tetragonal Y₄Pd₁₅Sn [P4/mmm] was studied in ML-DFT-r2SCAN, where its estimated band gap equals 0.00 eV.
Within ML-r²SCAN+rVV10, C12H7ClFNb3 [P-1] is found to have a hole mass of 8.8 m_e.
Within ML-DFT-HSE06, orthorhombic C₁₄H₁₂Ag₂N₈S₂ [Aea2] is found to have an estimated band gap of 2.62 eV.
hexagonal LiYTe₂ [P-62c] was studied in ML-r²SCANh, where its electronic permittivity equals 6.91.